Learned estimates of DFT results for real and hypothetical materials

Compound & Space group & Theory & r²SCAN orientation-averaged coefficient of linear thermal expansion at 300 K [ppm/K] \\
\hline
VNiPt3 & C2/c & ML-r2SCAN, quasi-harmonic to first order & 9.8 \\